A fitted model's guesses for possibly hypothetical materials:

[an ML model of a dielectric-dependent hybrid + SOC] barium titanate/silver antimonate, coherently strained to (001)-oriented LaAl0.5Sc0.5O3 (remark: this method failed a lab check): valence-band edge of BaTiO3 above that of AgSbO3 = -0.35 eV
[an ML model of a dielectric-dependent hybrid + SOC] strontium stannate/La0.5Bi0.5ScO3, coherently strained to (001)-oriented Y0.5Bi0.5Sc0.5Lu0.5O3 (remark: this method failed a lab check): valence-band edge of SrSnO3 above that of La0.5Bi0.5ScO3 = -1.44 eV
[an ML model of a dielectric-dependent hybrid + SOC] β-Al0.25In0.25Ga1.5O3/β-(Al0.75Ga0.25)2O3, coherently strained to (−201)-oriented β-Al0.5In0.25Ga1.25O3 (remark: this method failed a lab check): valence-band edge of β-Al0.25In0.25Ga1.5O3 above that of β-Al1.5Ga0.5O3 = 0.46 eV
[an ML model of a dielectric-dependent hybrid + SOC] BaSn0.25Ti0.75O3/K0.5Na0.5TaO3 on LaGaO3(001) (remark: this method failed a lab check): valence-band edge of BaSn0.25Ti0.75O3 above that of K0.5Na0.5TaO3 = 0.25 eV
[an ML model of a dielectric-dependent hybrid + SOC] β-AlIn0.25Ga0.75O3/β-Al0.5In0.25Ga1.25O3 on β-Al1.25Ga0.75O3(001) (remark: this method failed a lab check): valence-band edge of β-AlIn0.25Ga0.75O3 above that of β-Al0.5In0.25Ga1.25O3 = -0.20 eV
[an ML model of a dielectric-dependent hybrid + SOC] LaAl0.5Y0.5O3/lead titanate, coherently strained to (001)-oriented PrScO3 (remark: this method failed a lab check): valence-band edge of LaAl0.5Y0.5O3 above that of PbTiO3 = -1.17 eV
[an ML model of a dielectric-dependent hybrid + SOC] barium titanate/Sr0.5Ca0.5SnO3, coherently strained to (001)-oriented GdScO3 (remark: this method failed a lab check): valence-band edge of BaTiO3 above that of Sr0.5Ca0.5SnO3 = 1.07 eV
[an ML model of a dielectric-dependent hybrid + SOC] β-Al0.75In0.25GaO3/β-Al1.25In0.25Ga0.5O3, coherently strained to (010)-oriented β-Al1.5Ga0.5O3 (remark: this method failed a lab check): valence-band edge of β-Al0.75In0.25GaO3 above that of β-Al1.25In0.25Ga0.5O3 = 0.20 eV